Machine-learning estimates, not calculations

* tetragonal IrO2(101) deposited on trigonal CaCd2As2(0001): ML-predicted r2SCAN+rVV10 (remark: this method failed a lab check: work of separation) work of separation W_sep 1 J m-2
* hexagonal La10Si8O3(10-10) deposited on cubic PaN(100): ML-predicted r2SCAN+rVV10 work of separation W_sep 1.89 J m-2
* R-3m PtCoO2(0001) on I-42d CuAlTe2(001): ML-predicted r2SCAN+rVV10 (remark: this method failed a lab check: work of separation) work of separation W_sep 3.56 J m-2
* cubic Cr(100) deposited on hexagonal Hf(10-11): ML-predicted r2SCAN+rVV10 work of separation W_sep 3.41 J m-2
* CuZn(110)/tetragonal zirconia-structured ZrO2(001) stack: ML-predicted r2SCAN+rVV10 (remark: this method failed a lab check: a work of adhesion's change between two substrates) work of separation W_sep 0.67 J m-2
* P-4m2 AlInAs2(112) [zincblende (110)] on Pna21 BiInO3(100): ML-predicted r2SCAN+rVV10 work of separation W_sep 1.51 J m-2
* cubic RaF2(111) deposited on cubic GaAs(111)B: ML-predicted r2SCAN+rVV10 work of separation W_sep 0.98 J m-2
* Cmc21 MoP2(010) on P6222 NbGe2(10-11): ML-predicted r2SCAN+rVV10 work of separation W_sep 2.08 J m-2
* tetragonal MoSi2(101) deposited on cubic ThP(100): ML-predicted r2SCAN+rVV10 work of separation W_sep 2.13 J m-2
* Zn(0001)/LiNbO3(11−20) stack: ML-predicted r2SCAN+rVV10 (remark: this method failed a lab check: a work of adhesion's change between two substrates) work of separation W_sep 0.51 J m-2
* rhombohedral Bi2Te3(0001) deposited on cubic Na2S(111): ML-predicted r2SCAN+rVV10 work of separation W_sep 0.34 J m-2
* orthorhombic Pd3Te2(010) deposited on orthorhombic LaCrO3(110): ML-predicted r2SCAN+rVV10 (remark: this method failed a lab check: work of separation) work of separation W_sep 0.89 J m-2